README: all listed values are machine-learned estimates of what the stated method would give and should not be cited as calculations or measurements. Some random noise has been added.

In the case of the 1NN complex of substitutional Na on the Mo site with substitutional Sb on the S site in monolayer MoS2, the pair stabilization energy (energy saved by combining two neutral defects into a neutral complex) from ML-predicted HSE06 is about 1.1 eV.
In the ML-predicted HSE06 description of the 1NN complex of As substituting for Ti with the O vacancy in anatase TiO2 (remark: all defects neutral), the pair binding energy is about 0.88 eV.
For the neutral complex binding energy for the O monovacancy in In2O3 (Ia-3) after capturing the Fe interstitial, the ML-predicted HSE06 value is 0.4 eV.
Turning to an interstitial C atom next to vanadium at an interstitial site in 4H-SiC, the ML-predicted HSE06 binding energy (drop in energy from two distant neutral defects to one neutral pair) amounts to 2.0 eV.
With ML-predicted HSE06, the binding energy (drop in energy from two distant neutral defects to one neutral pair) for tetragonal SrTiO3 containing the Si-on-O substitution and H substituting for O as nearest neighbours is about -0.4 eV.
ML-predicted HSE06 binding energy (neutral pair relative to its separate neutral parts, positive if bound) for a single In atom replacing Al immediately neighbouring Cl at a site normally held by O in Al2O3 (C2/m): 0.80 eV.
If ML-predicted HSE06 is used for zinc-blende ZnS with an extra C atom between lattice sites sitting right next to a single S interstitial, the resulting defect-pair binding energy (all species neutral, positive for attraction) is 2.2 eV.
